Estimated by a model fitted to DFT

film of rhombohedral As(0001) on orthorhombic ZrPtGe(001)
functional: surrogate r2SCAN+rVV10
work of separation: 1.33 J/m²

film of face-centered cubic Rh(111) on trigonal SiO2(10-11)
functional: surrogate r2SCAN+rVV10
remark: this method failed a lab check: work of separation
work of separation: 2.3 J/m²

film of cubic ThN(100) on cation-ordered rock-salt Li3NbO4(100)
functional: surrogate r2SCAN+rVV10
remark: this method failed a lab check: work of separation
work of separation: 1.32 J/m²

CoAl(110)/InTaO4(010) (wolframite type)
functional: surrogate r2SCAN+rVV10
remark: this method failed a lab check: a work of adhesion's change between two substrates
work of separation: 1.81 J/m²

P63/mmc Tc(0001) on P63/mmc La(0001)
functional: surrogate r2SCAN+rVV10
work of separation: 3.24 J/m²

film of pyrite-type PtAs2(110) on ilmenite-type CaSnO3(01-12)
functional: surrogate r2SCAN+rVV10
work of separation: 0.87 J/m²

film of orthorhombic PtGe(001) on cubic YZn(100)
functional: surrogate r2SCAN+rVV10
work of separation: 3.29 J/m²

film of monoclinic ZnSiO3(110) on hexagonal MoTe2(0001)
functional: surrogate r2SCAN+rVV10
work of separation: 0.36 J/m²

film of tetragonal MoSi2(001) on rhombohedral ZnPdF6(12-32)
functional: surrogate r2SCAN+rVV10
remark: this method failed a lab check: work of separation
work of separation: 4.4 J/m²

I41/amd YSi2(001) on I4/mcm TiSb2(110)
functional: surrogate r2SCAN+rVV10
work of separation: 1.86 J/m²

C2/m Hf2Te(100) on Im-3m V(110)
functional: surrogate r2SCAN+rVV10
work of separation: 2.81 J/m²

film of cubic YH2(110) on tetragonal PdS(101)
functional: surrogate r2SCAN+rVV10
remark: this method failed a lab check: work of separation
work of separation: 2.85 J/m²

Pbcn W2C(101) on P21/m Ir4Si5(001)
functional: surrogate r2SCAN+rVV10
work of separation: 4.48 J/m²

film of cubic SiGe(110) on cubic Si(100)
functional: surrogate r2SCAN+rVV10
work of separation: 2.67 J/m²

film of L12 VRh3(100) on cubic PdCu3(100)
functional: surrogate r2SCAN+rVV10
work of separation: 5.07 J/m²

film of orthorhombic CrB(111) on tetragonal AgGaS2(101)
functional: surrogate r2SCAN+rVV10
remark: this method failed a lab check: work of separation
work of separation: 1.41 J/m²